Calculated results with some random noise added

Q: What does approximate r2SCAN give for interstitial Ti in the +3 charge state in rutile SnO2 (unpaired electrons: 1) (remark: At the lowest form or the saddle a carrier is only weakly bound, and spreads over much of the supercell)?
A: The rate-limiting migration barrier (along [0 0 1]) is 0.68 eV.

Task: estimate the approximate HSE06 result for Ca on Al's site next to Y on Al's site in α-Al2O3.
Answer: transition level above valence band (+2/+1) -0.11 eV

Task: estimate the approximate r2SCAN result for Zn in interstitial configuration with charge 0 in silicon.
Answer: energy barrier for diffusion (excluding formation) (in all three dimensions) 0.73 eV

Q: What does approximate HSE06 give for N occupying one Se site with N on the Se sublattice as its nearest neighbour in 2H-WSe2?
A: The binding energy (positive if they attract) (N_Se(0) + N_Se(0) → N_Se–N_Se(0)) is -0.08 eV.

Q: What does approximate r2SCAN give for W migration by the interstitial mechanism in SiC (F-43m) (3C, charge +1, unpaired electrons: 1)?
A: The migration barrier (in all three dimensions) is 1.17 eV.

Task: estimate the approximate HSE06 result for Zn vacancy in wurtzite ZnO.
Answer: +1/0 level, VBM-referenced 0.52 eV

Task: estimate the approximate HSE06 result for a complex of P at a Si site and substitutional Y on the Hf sublattice in zircon-type HfSiO4.
Answer: binding energy in the neutral charge state 6.25 eV

Q: What does approximate HSE06 give for Ca substituting for Hf paired with one Ca atom in place of a host Hf atom at nearest-neighbour distance in baddeleyite-type HfO2?
A: The pair binding energy for a Fermi level at the conduction band's bottom is -0.66 eV.

Task: estimate the approximate HSE06 result for a complex of the Be-on-Ga substitution and the Si-on-Ga substitution at nearest-neighbour separation in monoclinic Ga2O3.
Answer: pair binding energy (Be_Ga(0) + Si_Ga(+1) → Be_Ga–Si_Ga(+1)) -0.41 eV

Task: estimate the approximate HSE06 result for the +3 state of F substituting O and migrating via a O vacancy in In2O3 (Ia-3) (bixbyite) (remark: The guest and the vacancy have formal charges of one sign, so they may repel, and be kept together only by the definition).
Answer: rate-limiting migration barrier (in all three dimensions) 0.91 eV

Q: What does approximate HSE06 give for interstitial Si [+4] in anatase TiO2?
A: The diffusion barrier (in all three dimensions) is 1.52 eV.

Q: What does approximate HSE06 give for oxygen replacing a carbon atom beside aluminum in place of one carbon atom in C (Fd-3m)?
A: The neutral-state association energy is 5.81 eV.

Q: What does approximate r2SCAN give for Zn substituting Ta and migrating via a Ta vacancy in WC-type TaN?
A: The long-range migration barrier (within the (0 0 1) plane) is 3.11 eV.

Q: What does approximate HSE06 give for a F_O substitution paired with a Mg_Al substitution in rhombohedral LaAlO3?
A: The pair binding energy for a Fermi level at the conduction band's bottom is 0.35 eV.

Task: estimate the approximate HSE06 result for the interstitial Co atom with charge 0 in wurtzite AlN (unpaired electrons: 1) (remark: The lowest form's or the saddle's largest moves, in the smaller cell and then in HSE06, add up to over 0.8 Å, so HSE06's value is less sure).
Answer: migration barrier (within the (0 0 1) plane) 0.59 eV

Task: estimate the approximate HSE06 result for magnesium in place of one zirconium atom next to tantalum on the zirconium site in monoclinic ZrO2 (P21/c).
Answer: pair binding energy for a Fermi level at the conduction band's bottom -0.15 eV

Q: What does approximate r2SCAN give for the Zr interstitial in charge state +4 in cubic BN (remark: In r2SCAN a form with the displaced host atom further from the guest, or the host further rearranged, lies up to 0.6 eV below the lowest compact form)?
A: The rate-limiting migration barrier (in all three dimensions) is 3.66 eV.

Q: What does approximate HSE06 give for F substituting for O paired with a F_i interstitial in InGaZnO4 (P2/m) (an ordered alloy) (remark: F_i can rearrange into a lower defect)?
A: The binding energy (positive if they attract) (F_O(+1) + F_i(-1) → F_O–F_i(0)) is 1.18 eV.

Task: estimate the approximate HSE06 result for mobile interstitial Ti in the +4 charge state in orthorhombic YF3.
Answer: migration barrier (along [0 1 0]) 1.05 eV

Task: estimate the approximate HSE06 result for Sn on Ga's site next to a vacancy of N in wurtzite GaN (P63mc).
Answer: binding energy (positive if they attract) (between neutral defects) 2.29 eV

Task: estimate the approximate HSE06 result for substitutional scandium on the magnesium sublattice next to a missing oxygen atom in rock-salt MgO.
Answer: transition level for +1/0 relative to the VBM 5.71 eV

Q: What does approximate HSE06 give for zirconium at a silicon site beside a tin atom occupying a silicon site in α-quartz SiO2?
A: The defect-pair binding energy for Sn_Si(0) + Zr_Si(0) → Sn_Si–Zr_Si(0) is -0.17 eV.

Task: estimate the approximate HSE06 result for the P_Ge substitutional defect next to Hf occupying one Ge site in alpha-quartz GeO2 (P3121) (remark: the host may rearrange around Hf_Ge–P_Ge(-1); the host may rearrange around P_Ge(-1)).
Answer: association energy for Hf_Ge(0) + P_Ge(-1) → Hf_Ge–P_Ge(-1) 0.63 eV

Task: estimate the approximate HSE06 result for Al on Zr's site next to Ga on Hf's site in HfZrO4 (Pc) (an ordered alloy) (remark: some electrons of Al_Zr–Ga_Hf(-4) may be the host's own; the host may rearrange around Al_Zr–Ga_Hf(-4)).
Answer: -2/-4 transition level relative to the CBM (downward) 0.18 eV

Q: What does approximate r2SCAN give for Al(Rh) diffusing via V(Rh) in Rh (Fm-3m) (fcc)?
A: The migration energy (in all three dimensions) is 1.46 eV.

Q: What does approximate r2SCAN give for the +1 state of the interstitial Sb atom in GaP (F-43m) (zinc-blende)?
A: The energy barrier for diffusion (excluding formation) (in all three dimensions) is 1.02 eV.

Q: What does approximate HSE06 give for Hf atom at an interstitial site in charge state +4 in rhombohedral YOF (remark: r2SCAN's barrier changed by +0.34 eV from the smaller supercell to the larger, so it may not be converged in the cell's size; In r2SCAN the search met a form with two or more host atoms on other elements' sites, 3.1 eV under the path's top; The lowest form's or the saddle's largest moves, in the smaller cell and then in HSE06, add up to over 0.8 Å, so HSE06's value is less sure)?
A: The migration enthalpy (within the (0 0 1) plane) is 3.42 eV.

Task: estimate the approximate HSE06 result for the Si_Sb-V_Sb complex in zinc-blende GaSb (remark: Si_Sb–v_Sb can rearrange into a lower defect).
Answer: (+2/0) level measured from the valence band maximum 0.48 eV

Task: estimate the approximate r2SCAN result for the +3 state of the Mn interstitial in tetragonal SrTiO3 (unpaired electrons: 4).
Answer: energy barrier for diffusion (excluding formation) (in all three dimensions) 1.77 eV

Q: What does approximate r2SCAN give for vacancy-assisted Ni on Mo sites (with V_Mo) in Mo (Im-3m) (bcc)?
A: The activation energy for migration (in all three dimensions) is 1.16 eV.

Q: What does approximate r2SCAN give for interstitial Au diffusion in InGaAs2 (P-4m2) (ordered zinc-blende, charge +1)?
A: The long-range migration barrier (within the (0 0 1) plane) is 0.8 eV.

Q: What does approximate HSE06 give for Na on Ca's site next to O on F's site in CaF2 (Fm-3m)?
A: The defect-pair binding energy for Na_Ca(-1) + O_F(0) → Na_Ca–O_F(-1) is -0.32 eV.